Crystal; Space group; System; Method; Result
LuCa₂SbO₆; R3, #146; at 300 K; ML-r²SCAN; constant-volume heat capacity 2.48 MJ/(m³ K)
Ba₂Sr₅Ni₄P₄Pd₄; Cm, #8; -; ML-r2SCAN+rVV10; interband part of Im ε(ω) at a photon energy of 1 eV 14.7